Compound	Space group	Method	Result
Ge14H10Li2O6	Cm	ML-r2SCAN+rVV10	isochoric specific heat at 298 K 0.509 J/(g K)
CaCoO5Sb	P2_12_12_1, #19	ML-r2SCAN+U shifted to the HSE06 gap	refractive index at long wavelengths 2.06